Estimates from a network trained on simulations for materials that may not exist

| crystal | symmetry | theory | luminous transmittance T_lum for a 10 nm thin film [%] |
|---|---|---|---|
| Y5Ga5Pd4Au4 | #194 | ML-r2SCAN meta-GGA | 31 |
| Hf5Ti6Ga | #71 | ML-r2SCAN meta-GGA | 24 |